Surrogate-model predictions

formula, method, remark, W_sep [J/m^2]
ZrS(001) [P4/nmm]/CoGe(100) [C2/m], ML-predicted r²SCAN+rVV10, -, 1.7
NdMg2(100) [Fd-3m]/RbSmS2(10-14) [R-3m], ML-predicted r²SCAN+rVV10, this method failed a lab check: work of separation, 1.2